Machine-learning estimates for materials that may not exist (not calculations):

| Formula | Symmetry | System | Theory | Result |
|---|---|---|---|---|
| Ni-diopside (CaNiSi2O6) | - | T = 300 K | ML-r2SCAN+U | isotopically pure lattice thermal conductivity 8.0 W/(m K) |
| Cs3Cu3P2 | R-3m | at 300 K | ML-r²SCAN | isotopically pure lattice thermal conductivity 0.58 W/(m K) |
| orthorhombic AgGaOSe | I212121 | - | ML-r²SCAN | mean lattice thermal conductivity with one isotope of each element at 300 K by the Boltzmann equation in r2SCAN 0.73 W/(m K) |
| rhombohedral Ca3MgPtO6 | R-3c | T = 300 K | ML-r²SCAN | isotopically pure lattice thermal conductivity 4.5 W/(m K) |
| GaSbTe | Pnma | temperature: 300 | ML-r²SCAN | mean lattice thermal conductivity with one isotope of each element at 300 K by the Boltzmann equation in r2SCAN 5.0 W/(m K) |
| Ru2Ge3 | Pbcn | temperature: 300 | ML-r2SCAN+rVV10 | mean lattice thermal conductivity with one isotope of each element at 300 K by the Boltzmann equation in r2SCAN 3.16 W/(m K) |
| Rh4B6O15 | R3 | temperature: 300 | ML-r²SCAN | mean lattice thermal conductivity with one isotope of each element at 300 K by the Boltzmann equation in r2SCAN 23.6 W/(m K) |
| Al3TeAs2S17 | P-1 | - | ML-r2SCAN+rVV10 | mean lattice thermal conductivity with one isotope of each element at 300 K by the Boltzmann equation in r2SCAN 1.17 W/(m K) |
| CaCoZr2O6 | R-3 | temperature: 300 | ML-r²SCAN | mean lattice thermal conductivity with one isotope of each element at 300 K by the Boltzmann equation in r2SCAN 5.1 W/(m K) |
| orthorhombic MgBeO2 | Cmc21 | T = 300 K | ML-r2SCAN+rVV10 | isotopically pure lattice thermal conductivity 26.4 W/(m K) |
| orthorhombic Ir2Se3 | Pbcn | T = 300 K | ML-r²SCAN | isotopically pure lattice thermal conductivity 15.9 W/(m K) |
| triclinic Ca3Ti4Al6Ge3O23 | P-1 | T = 300 K | ML-r²SCAN | isotopically pure lattice thermal conductivity 5.1 W/(m K) |
| Ca6SbAs3 | P21/m | at 300 K | ML-r2SCAN+rVV10 | isotopically pure lattice thermal conductivity 1.57 W/(m K) |
| BaSc2Al2Se7 | P-1 | at 300 K | ML-r²SCAN | isotopically pure lattice thermal conductivity 0.99 W/(m K) |
| hexagonal LuInO3 | P63cm | T = 300 K | ML-r²SCAN | isotopically pure lattice thermal conductivity 9.5 W/(m K) |
| Rb2Yb3Cu3Te4 | C2/m | at 300 K | ML-r2SCAN+rVV10 | isotopically pure lattice thermal conductivity 1.00 W/(m K) |